Q: What does ML-r²SCAN give for CrAgBe4 (space group P-3m1)?
A: The ρ(300 K) is 23.6 μΩ·cm.

Q: What does ML-r²SCAN give for LiN4 (space group P4/mbm)?
A: The ρ(300 K) is 40.6 μΩ·cm.

Task: estimate the ML-r²SCAN result for Pd5YSi (space group P21/m).
Answer: ρ(300 K) 13.8 μΩ·cm

Q: What does ML-r²SCAN give for Sr2Ta3Fe3AgAu (space group Pm)?
A: The ρ(300 K) is 66 μΩ·cm.